Rough figures, taken from calculations and perturbed at random

Compound	Space group	System	Functional	Remark	Result
c-boron nitride	-	v_B–v_N center	approximate DFT-HSE06	-	transition level above valence band (+1/0) 1.75 eV
α-quartz silica	-	Hf_Si–Cu_i center	approximate DFT-HSE06	the host may rearrange around Hf_Si–Cu_i(-1)	transition level above valence band (+1/-1) 6.17 eV
ordered Hf0.5Zr0.5O2	Pc	Si_Hf–v_O center, ordered alloy structure	approximate DFT-HSE06	-	transition level above valence band (-1/-2) 4.99 eV
monoclinic zirconia	-	In_Zr center	approximate DFT-HSE06	-	transition level above valence band (0/-1) 0.76 eV